# Machine-learning estimates for known or invented materials (not calculations)

Formula  Symmetry  Case  Functional  Result
tetragonal Mg₂YPd₃As₄  P-4m2  -  ML-r²SCAN+rVV10  interband ε2 (2 eV) 11.1
rhombohedral Na₂YRbCl₆  R3  -  ML-r²SCAN with spin–orbit coupling  r2SCAN gap with the coupling 5.77 eV
CaTiO3  P4mm  -  ML-DFT-r2SCAN  distance to the next conduction band 0.40 eV
hexagonal Hf₄AuC₂Bi  P-6m2  -  ML-DFT-r2SCAN  reflectance (550 nm) 49.9 %
orthorhombic LiLaO₂  Cmcm  (111) face  ML-DFT-r2SCAN  tensile surface stress averaged over directions 0.47 N/m
orthorhombic ZrMn₆Ga₆  Imm2  -  ML-DFT-r2SCAN  magnetisation 0.005 T
orthorhombic Sr₃Sb₄S₉  Pna2₁  -  ML-r²SCAN+rVV10  elastic constant (C12) 21 GPa
Y3Al2S2  Immm  -  ML-DFT-r2SCAN  states at Fermi level 0.397 per eV per atom